Ba₂Si₂Te (No. 227), Ba interstitial, in the growth that favours it most / ML-r2SCAN+rVV10 with HSE06 band edges (remark: further charges may be stable) / defect formation energy with E_F halfway between the VBM and CBM 1.72 eV
Pb2PuO5 (C2/m) / ML-r2SCAN+U / predicted bandgap energy 1.44 eV
KSmSiS₄(001) slab (No. 4), from the bulk band edges / ML-r2SCAN+rVV10 (remark: 4f levels left out) / ionization potential (IP) 4.44 eV
R3m MoS2(0001) on R-3m CdCN2(01-12) / ML-r2SCAN+rVV10 with HSE06 band edges / valence band discontinuity ΔE_v (positive if higher in MoS₂) -0.08 eV
CsScSe₂(011̄8) slab (No. 160) / ML-r2SCAN meta-GGA / surface energy γ 0.30 J/m²
Ba₃CrLi₂O₉ (No. 14) / ML-HSE06 hybrid DFT / predicted bandgap energy 2.29 eV
LaGa₂Al(010) slab (No. 63) / ML-r2SCAN meta-GGA / surface energy γ 1.00 J/m²
NaScO₂ (No. 33) / ML-r2SCAN+rVV10, averaged at 300 K / ⟨m_h*⟩ 4.6 m₀
Cs₂LaIn₂Br₅Cl₄ (No. 123) / ML-r2SCAN+rVV10 / electron effective mass 0.68 m₀
KNa₂ZnF₅ (No. 71), at 300 K / ML-r2SCAN meta-GGA / isotopically pure lattice thermal conductivity 1.73 W m⁻¹ K⁻¹
CaSi(PO₄)₂ (No. 12) / ML-DD-r2SCANH with spin-orbit coupling / predicted bandgap energy 9.84 eV
CoIr2 (P-62m) / ML-r2SCAN meta-GGA / B_0 308 GPa
Li5SbTe4 (Cmc21), Sb on Te's site, in the growth that favours it most / ML-r2SCAN with HSE06 band edges (remark: further charges may be stable) / defect formation energy with E_F halfway between the VBM and CBM 1.00 eV
MnSiGe₃Mo₄(111) slab (No. 139) / ML-r2SCAN meta-GGA / surface energy γ 1.82 J/m²
Al–Zr–Ti–O glass (19.8 at.% Al, 8.8 at.% Zr, 8.1 at.% Ti and 63.4 at.% O) / ML-r2SCAN with HSE06's shift (remark: a learned potential made the glass; this method failed a lab check) / predicted E_Tauc 4.39 eV
ThPd₆Sn (No. 225) / ML-r2SCAN meta-GGA / modulus of rigidity (G) 56 GPa